Estimated by a model fitted to DFT

estimated hybrid DFT (HSE06) gives the (La_Zr–P_Zr) defect complex in monoclinic ordered Hf0.5Zr0.5O2 [#7] (long-range-ordered alloy) an E_b (> 0 is attractive) for La_Zr′ + P_Zr^• → (La_Zr–P_Zr)^× of 0.68 eV.

estimated hybrid DFT (HSE06) predicts that the (Ga_i–N_i) defect complex in β-gallium(III) oxide has an E_b (> 0 is attractive) for Ga_i^••• + N_i′ → (Ga_i–N_i)^•• of 2.5 eV.

ML-estimated hybrid DFT (HSE06) predicts that the (Ca_Hf–Co_i) defect complex in monoclinic hafnia has an E_b (> 0 is attractive) for Ca_Hf′′ + Co_i^× → (Ca_Hf–Co_i)′′ of 0.43 eV.

surrogate hybrid DFT (HSE06) predicts that the (In_Hf–V_Hf) defect complex in zircon-type hafnium orthosilicate has an E_b (> 0 is attractive) for In_Hf′ + V_Hf^•• → (In_Hf–V_Hf)^• of 0.41 eV.

ML-predicted hybrid DFT (HSE06) predicts that the (Ca_Al–W_Al) defect complex in aluminum nitride has an E_b (> 0 is attractive) for Ca_Al′ + W_Al^••• → (Ca_Al–W_Al)^•• of 1.65 eV.

ML-predicted hybrid DFT (HSE06) predicts that the (Se_N–Te_N) defect complex in gallium(III) nitride has an E_b (> 0 is attractive) for neutral defects of -0.36 eV.

estimated hybrid DFT (HSE06) gives the (La_Zr–O_i) defect complex in monoclinic zirconium dioxide [#14] an E_b (> 0 is attractive) for La_Zr′ + O_i^•• → (La_Zr–O_i)^• of 1.12 eV.

estimated hybrid DFT (HSE06) predicts that C on Si's site next to Ti on C's site in 4H-SiC [P63mc] has an E_b (> 0 is attractive) for C_Si^× + Ti_C^× → (C_Si–Ti_C)^× of 1.77 eV.

ML-predicted hybrid DFT (HSE06) gives C on N's site next to Sr on B's site in h-BN [P63/mmc] an E_b (> 0 is attractive) for C_N^• + Sr_B^• → (C_N–Sr_B)^•• of 2.07 eV.

ML-estimated hybrid DFT (HSE06) predicts that the (Ag_Ga–Al_Zn) defect complex in monoclinic IGZO [#10] (long-range-ordered alloy) has an E_b (> 0 is attractive) for Ag_Ga^× + Al_Zn^• → (Ag_Ga–Al_Zn)^• of 0.21 eV.

surrogate hybrid DFT (HSE06) predicts that the (Cr_i–F_i) defect complex in silicon has an E_b (> 0 is attractive) for neutral defects of 1.73 eV.

estimated hybrid DFT (HSE06) predicts that the (Ba_Si–P_Si) defect complex in alpha-quartz silicon dioxide [#154] has an E_b (> 0 is attractive) for Ba_Si^× + P_Si^• → (Ba_Si–P_Si)^• of 1.26 eV.

ML-predicted hybrid DFT (HSE06) predicts that the (Sn_Ti–Ta_Sr) defect complex in tetragonal STO has an E_b (> 0 is attractive) for E_F at the CBM of -0.04 eV.

estimated hybrid DFT (HSE06) predicts that the (Be_Al–Sb_Al) defect complex in sapphire (aluminum oxide) has an E_b (> 0 is attractive) for Be_Al^• + Sb_Al^•• → (Be_Al–Sb_Al)^••• of -0.23 eV.

ML-estimated hybrid DFT (HSE06) predicts that the (P_Ge–Ge_i) defect complex in zinc-blende Si0.5Ge0.5 [#216] (long-range-ordered alloy) has an E_b (> 0 is attractive) for E_F at midgap of 0.54 eV.